Estimates for ideal, clean interfaces

R-3m NaRhO₂(10-14) covered by Pnma lithium phosphate (100) by estimated r2SCAN+rVV10 -> work of separation 0.88 J/m²
Pm-3m HoHg(110) covered by P6/mmm aluminum diboride (10-12) by estimated r2SCAN+rVV10 -> work of separation 2.67 J/m²
Pm-3m YB6(110) on Fm-3m HfO2(110) by estimated r2SCAN+rVV10 (remark: this method failed a lab check: work of separation) -> work of separation 1.56 J/m²
P2₁2₁2₁ barium germanate (001) covered by P4/mmm SrNb₄O₆(001) by estimated r2SCAN+rVV10 (remark: this method failed a lab check: work of separation) -> work of separation 0.99 J/m²
P6₃22 nickel nitride (0001) covered by I4/mmm diplatinum silicide (101) by estimated r2SCAN+rVV10 -> work of separation 3.61 J/m²
I41/amd CaCrO4(110) on P21/c Ca3WO6(001) by estimated r2SCAN+rVV10 -> work of separation 0.84 J/m²
Fm-3m ZrB12(100) on R-3m B6O(01-12) by estimated r2SCAN+rVV10 (remark: this method failed a lab check: work of separation) -> work of separation 4.23 J/m²
Zn(0001) on PbWO4(101) (scheelite structure) by estimated r2SCAN+rVV10 (remark: this method failed a lab check: a work of adhesion's change between two substrates) -> work of separation 0.45 J/m²
P63/mmc Ti2GaN(10-10) on Fm-3m Al(100) by estimated r2SCAN+rVV10 -> work of separation 1.75 J/m²
P63/mmc PdTe(10-10) on Pnma CaTiO3(010) by estimated r2SCAN+rVV10 (remark: this method failed a lab check: work of separation) -> work of separation 0.47 J/m²
R-3m RbLaS₂(0001) covered by P6₃/mmc magnesium(0001) by estimated r2SCAN+rVV10 (remark: this method failed a lab check: work of separation) -> work of separation 0.17 J/m²
P-3m1 HfTe2(0001) on Fd-3m Ge(100) by estimated r2SCAN+rVV10 (remark: this method failed a lab check: work of separation) -> work of separation 0.46 J/m²
Pm-3m ScPt(110) covered by Cmcm Fe₃Al₂Si₄(021) by estimated r2SCAN+rVV10 -> work of separation 2.89 J/m²
platinum(001)–scandium disilicate (110) interface by estimated r2SCAN+rVV10 (remark: this method failed a lab check: a work of adhesion's change between two substrates) -> work of separation 0.95 J/m²
P6/mmm LaGa₂(10-12) covered by Pnma nickel germanide (001) by estimated r2SCAN+rVV10 -> work of separation 2.2 J/m²
P-3m1 praseodymium oxysulfide (01-11) covered by I4/mmm Sr₂ZnN₂(001) by estimated r2SCAN+rVV10 -> work of separation 1.11 J/m²
Amm2 barium titanate (010) covered by C2/m tantalum diarsenide (20-1) by estimated r2SCAN+rVV10 (remark: this method failed a lab check: work of separation) -> work of separation 0.98 J/m²
C2/c niobium pentoxide (100) covered by P4₂/mnm titanium dioxide (110) by estimated r2SCAN+rVV10 -> work of separation 1.02 J/m²
I4/mmm Sr₄P₂O(101) covered by Fmmm Rb₂P₃(001) by estimated r2SCAN+rVV10 -> work of separation 0.52 J/m²
I4/mcm Mo5Si3(110) on Pa-3 CuS2(110) by estimated r2SCAN+rVV10 -> work of separation 3.44 J/m²
P2₁/m titanium trisulfide (10-1) covered by Fddd silver sulfate (011) by estimated r2SCAN+rVV10 -> work of separation 0.63 J/m²
P4mm barium titanate (110) covered by I4/mmm bismuth oxytelluride (103) by estimated r2SCAN+rVV10 -> work of separation 1.06 J/m²
P6₃/mmc tungsten diselenide (0001) covered by Pnma ZrPtGe(001) by estimated r2SCAN+rVV10 (remark: this method failed a lab check: work of separation) -> work of separation 0.64 J/m²
Fd-3m zinc ferrite (111) covered by P-3m1 dititanium oxide (0001) by estimated r2SCAN+rVV10 (remark: this method failed a lab check: work of separation) -> work of separation 3.99 J/m²